Estimates, from a fitted model

Columns: ML-estimated highest Γ-point phonon frequency [cm^-1]; ML-estimated enthalpy of formation [eV per atom]
FeCa2TeO6: 741, -2.3
MoCrWO7: 993, -2.1
Na2Fe(WS4)2: 479, -0.80
In2NdP2: 287, -0.8
Si0.95Sn0.05: 522, -0.02
Li8Ni5Co6O18: 618, -1.7
CaRu0.8Rh0.2O3: 691, -2.1
Mg2As0.75P1.25O7: 1215, -2.6